ML-r2SCAN gives the (100) surface of AlO₆ScSiSr in #2 an ionization potential (IP) of 6.5 eV.

ML-r2SCAN predicts that the (131) surface of Bi₂K₁₂O₂₆Te₇ in #12 has an ionization potential (IP) of 4.5 eV.

ML-r2SCAN gives the (100) surface of ordered Al₀.₅Ga₀.₅P in #122 an ionization potential (IP) of 5.7 eV.

ML-r2SCAN+rVV10 gives the (001) surface of BeBiCs in #62 an ionization potential (IP) of 2.0 eV.

ML-r2SCAN+rVV10 predicts that the (0001) surface of AuO₃Sc in #182 has an ionization potential (IP) of 6.5 eV.

ML-r2SCAN+rVV10 gives the (100) surface of AgO₈Ta₃ in #14 an ionization potential (IP) of 6.3 eV.

ML-r2SCAN predicts that the (001) surface of GdK₅O₄ in #59 has an ionization potential (IP) of 1.9 eV.

ML-r2SCAN gives the (105) surface of Ca3Zr2O7 in I4/mmm an ionization potential (IP) of 5.4 eV.

ML-r2SCAN+rVV10 gives the (100) surface of Se8Te in C2 an ionization potential (IP) of 5.3 eV.

ML-r2SCAN predicts that the (001) surface of As₂O₇PbPd in #2 has an ionization potential (IP) of 6.1 eV.

ML-r2SCAN predicts that the (100) surface of Nb₄O₁₁Sn in #13 has an ionization potential (IP) of 6.1 eV.

ML-r2SCAN+rVV10 predicts that the (106) surface of Al₁₀Cd₂S₁₂Se₈Zn₃ in #122 has an ionization potential (IP) of 6.2 eV.

ML-r2SCAN+rVV10 predicts that the (001) surface of Be₂CdMgSe₄ in #121 has an ionization potential (IP) of 6.1 eV.

ML-r2SCAN gives the (010) surface of C₉S₁₄Se₂Zn₁₀ in #64 an ionization potential (IP) of 5.8 eV.

ML-r2SCAN+rVV10 predicts that the (010) surface of CaFHO in #31 has an ionization potential (IP) of 6.3 eV.

ML-r2SCAN+U predicts that the (010) surface of F₄FeRb in #63 has an ionization potential (IP) of 6.5 eV.

ML-r2SCAN+rVV10 predicts that the (103) surface of Ru₂Se₄Sn in #62 has an ionization potential (IP) of 4.8 eV.

ML-r2SCAN+rVV10 predicts that the (100) surface of MoN₄Y₃ in #217 has an ionization potential (IP) of 2.6 eV.

ML-r2SCAN gives the (112) surface of LiInSi2As4 in I-42m an ionization potential (IP) of 5.1 eV.

ML-r2SCAN+rVV10 predicts that the (10-14) surface of KO₂Sc in #166 has an ionization potential (IP) of 4.1 eV.

ML-r2SCAN+U gives the (010) surface of RbYP4O12 in P21/c an ionization potential (IP) of 7.7 eV.

ML-r2SCAN+rVV10 predicts that the (0001) surface of Br₂Pb in #164 has an ionization potential (IP) of 7.1 eV.

ML-r2SCAN predicts that the (211) surface of AlO₈SbTi₂ in #13 has an ionization potential (IP) of 7.7 eV.

ML-r2SCAN+D4 gives the (010) surface of As₄Bi₄O₁₁Se in #2 an ionization potential (IP) of 5.2 eV.

ML-r2SCAN+rVV10 gives the (100) surface of AlSe₃Ti in #12 an ionization potential (IP) of 5.1 eV.

ML-r2SCAN predicts that the (031) surface of F₇LaNi₂ in #71 has an ionization potential (IP) of 6.9 eV.

ML-r2SCAN predicts that the (01-11) surface of CdHfN₂ in #156 has an ionization potential (IP) of 4.5 eV.

ML-r2SCAN predicts that the (111) surface of Cl₁₅Gd₂Lu₂NTl₂ in #123 has an ionization potential (IP) of 7.2 eV.

ML-r2SCAN+rVV10 gives the (11-26) surface of Cs₃HfLa₃S₈ in #166 an ionization potential (IP) of 4.5 eV.

ML-r2SCAN+rVV10 predicts that the (112) surface of BaCaNd₂O₅ in #140 (remark: 4f levels left out) has an ionization potential (IP) of 4.5 eV.

ML-r2SCAN gives the (10-1) surface of CoCs₃Fe₃O₈ in #1 an ionization potential (IP) of 3.5 eV.

ML-r2SCAN gives the (311) surface of BaFeTi2O6 in Fm-3m an ionization potential (IP) of 3.7 eV.